- Zn6Sc2YP3 in No. 12: ML-DFT (r2SCAN) ωp,min 2.2 eV
- Pt2Pd6Ag in No. 136: ML-DFT (r2SCAN) ωp,min 4.6 eV
- PdY2Si2 in No. 12: ML-DFT (r2SCAN) ωp,min 2.0 eV
- Al5CuAc2 in No. 55: ML-DFT (r2SCAN) ωp,min 2.6 eV
- AuAg2ZrHf3Ca3 in No. 123: ML-DFT (r2SCAN) ωp,min 1.5 eV
- YBi2O6 in No. 150: ML-DFT (r2SCAN) ωp,min 1.3 eV
- GaMgSrSi2 in No. 119: ML-DFT (r2SCAN) ωp,min 3.6 eV
- La2InCu in Pmc21: ML-DFT (r2SCAN) ωp,min 1.6 eV
- Rh6LaSb3As in No. 187: ML-DFT (r2SCAN) ωp,min 2.8 eV
- Cu4SrF12 in No. 71: ML-r2SCAN+U ωp,min 0.3 eV
- Ga4ZnCa in No. 63: ML-DFT (r2SCAN) ωp,min 4.9 eV
- Pd2VTiZr in No. 119: ML-DFT (r2SCAN) ωp,min 2.3 eV
- BiAl2Ag5 in No. 71: ML-DFT (r2SCAN) ωp,min 5.5 eV
- Sn13NiMg12Tm2Sr2 in No. 65: ML-DFT (r2SCAN) ωp,min 1.8 eV
- Sc2Pd4ZnSn in R-3m: ML-DFT (r2SCAN) ωp,min 4.4 eV
- La3Nb6Sn6P4Rh4 in No. 191: ML-DFT (r2SCAN) ωp,min 1.6 eV
- Pt5Ni2Y5 in No. 12: ML-DFT (r2SCAN) ωp,min 2.7 eV
- Ti6BTm2 in P-62m: ML-DFT (r2SCAN) ωp,min 1.3 eV
- In2AuYSi in No. 107: ML-DFT (r2SCAN) ωp,min 2.9 eV
- Ga5Ni2Zn in No. 71: ML-DFT (r2SCAN) ωp,min 4.9 eV
- Cr2La6AsSe3 in No. 12: ML-r2SCAN+rVV10 ωp,min 1.1 eV
- IrLaB4 in No. 139: ML-DFT (r2SCAN) ωp,min 2.1 eV
- RhAg6Ga8Zn3Ca20 in No. 119: ML-DFT (r2SCAN) ωp,min 1.6 eV
- Sr3Mg4Sb4 in No. 71: ML-r2SCAN+rVV10 ωp,min 1.0 eV